Surrogate-model predictions

* HoRh(100)/Sr4As2O(001) junction: estimated r²SCAN+rVV10 (remark: this method failed a lab check: work of separation) work of separation 1.82 J/m²